Properties predicted by machine learning for materials that may not exist (not calculations).

Crystal	Space group	Theory	Electron effective mass [electron masses]
Sn(TeO₃)₂	P2₁/c	ML-r2SCAN+rVV10	1.4
Cu2InAlS4	I-4	ML-r2SCAN	0.22
AgHfF₅	Immm	ML-r2SCAN	0.7
Rb₄Li₇Mg₇Tl₇Se₂₂S₃	Cm	ML-r2SCAN	0.4
Na₂MgMnF₆	Pna2₁	ML-r2SCAN+U	0.6
Ba2MgAs2	P1	ML-r2SCAN	0.6
lanthanum copper oxyselenide	P4/nmm	ML-r2SCAN	0.5
AcCuO₂	R-3m	ML-r2SCAN, over all directions	0.7
Ca₂YTa₃CuO₁₂	Pc	ML-r2SCAN	6
In₂Mo₆VBr₁₈	R-3	ML-r2SCAN+U	8
ZnSnO₂	P2₁	ML-r2SCAN+U	0.8
LaAlBiBO₆	Pna2₁	ML-r2SCAN	1.0